Machine-learning estimates, not calculations

| crystal | symmetry | system | theory | remark | result |
|---|---|---|---|---|---|
| C | Fd-3m | interstitial Cu paired with Te at a site normally held by C at nearest-neighbour distance | estimated HSE06 | shallow levels aren't counted | +1/0 level, VBM-referenced 3.86 eV |
| wurtzite AlN | - | 1NN complex of Sc occupying one Al site with Zr occupying one Al site | ML-estimated HSE06 | shallow levels aren't counted | thermodynamic charge transition level (0/-1) from the valence band 5.01 eV |
| low quartz (SiO2) | - | Cu replacing a Si atom paired with a Zr_Si substitution | estimated HSE06 | shallow levels aren't counted | (-1/-2) level measured from the valence band maximum 3.86 eV |
| zinc-blende GaAs | - | Sb on the Ga sublattice and the V_Ga defect on neighbouring sites | estimated HSE06 | shallow levels aren't counted | transition level above valence band (0/-1) 0.28 eV |
| fluorite CeO2 | - | complex of a vacant O site and the Ge_Ce substitutional defect at nearest-neighbour separation | ML-HSE06 | shallow levels aren't counted | ε(+2/0) referenced to the valence band edge 2.66 eV |
| zinc-blende ZnSe | - | nearest-neighbour pair of the Ti_Zn substitutional defect and the Nb-on-Zn substitution | estimated HSE06 | shallow levels aren't counted | ε(+2/+1) referenced to the valence band edge 1.2 eV |
| zinc-blende InP | F-43m | substitutional Mg on the In site in the first coordination shell of substitutional Na on the In site | ML-estimated HSE06 | shallow levels aren't counted | thermodynamic charge transition level (-2/-3) from the valence band 0.83 eV |
| zircon-type HfSiO4 | - | Te substituting for O adjacent to a single Sb atom replacing Si | ML-estimated HSE06 | shallow levels aren't counted | thermodynamic +2/+1 level above the valence band 1.36 eV |
| fluorite CaF2 | - | titanium at a calcium site paired with interstitial fluorine | ML-estimated HSE06 | shallow levels aren't counted | location of ε(+2/+1) above the valence band edge 0.61 eV |
| corundum (Al2O3) | - | Zn_Al substitution beside a Ca atom occupying an Al site | estimated HSE06 | shallow levels aren't counted | position of the -1/-2 level above the VBM 1.85 eV |
| β-SiC | - | Mg substituting for Si directly beside an interstitial Li atom | ML-estimated HSE06 | shallow levels aren't counted | 0/-1 level relative to the VBM 0.56 eV |
| α-BeO | - | Ta_Be substitution beside a Cl_O substitution | surrogate HSE06 | shallow levels aren't counted | transition level for +1/0 relative to the VBM 6.44 eV |
| bixbyite Y2O3 | - | Ca on Y's site next to interstitial Fe | estimated HSE06 | shallow levels aren't counted | +1/0 thermodynamic level (from VBM) 2.51 eV |
| rhombohedral LaAlO3 | - | complex of substitutional Ca on the La site and the Si_O substitutional defect at nearest-neighbour separation | ML-HSE06 | shallow levels aren't counted | ε(+3/+1) − E_V 2.63 eV |
| sphalerite (ZnS) | - | complex of Ag on the Zn site and substitutional Fe on the Zn sublattice | estimated HSE06 | shallow levels aren't counted | 0/-1 ionization level above the VBM 0.97 eV |
| rutile GeO2 | - | C on the Ge site next to a Mn atom occupying a Ge site | ML-predicted HSE06 | shallow levels aren't counted | energy of the 0/-1 transition above the valence band top 2.42 eV |
| bixbyite In2O3 | - | Zn_In-V_In complex | ML-HSE06 | shallow levels aren't counted | transition level above valence band (0/-1) 1.6 eV |
| wurtzite GaN | P63mc | Re at a site normally held by Ga adjacent to substitutional Sn on the Ga site | ML-predicted HSE06 | shallow levels aren't counted | position of the +4/+3 level above the VBM 0.15 eV |
| zinc-blende AlAs | - | nearest-neighbour configuration of substitutional Mo on the Al site and the Li-on-Al substitution | estimated HSE06 | shallow levels aren't counted | transition level for -1/-2 relative to the VBM 1.81 eV |
| zircon, ZrSiO4 | - | 1NN complex of the Cl_i defect with the Ge-on-Si substitution | estimated HSE06 | shallow levels aren't counted | location of ε(+2/+1) above the valence band edge 0.45 eV |
| monoclinic ZrO2 | P21/c | single K atom replacing Zr paired with Ga substituting for Zr at nearest-neighbour distance | ML-estimated HSE06 | shallow levels aren't counted | thermodynamic 0/-1 level above the valence band 1.26 eV |
| β-Si3N4 | - | Hf_Si substitutional defect and a vacant Si site side by side | ML-predicted HSE06 | shallow levels aren't counted | -2/-3 thermodynamic level (from VBM) 3.12 eV |
| bixbyite Sc2O3 | - | Cl on the O sublattice with the Cl_O substitutional defect as its nearest neighbour | surrogate HSE06 | shallow levels aren't counted | location of ε(0/-1) above the valence band edge 5.53 eV |
| HfZrO4 | Pc | As on Hf's site next to W on Zr's site, an ordered alloy | estimated HSE06 | shallow levels aren't counted | transition level for +1/0 relative to the VBM 3.28 eV |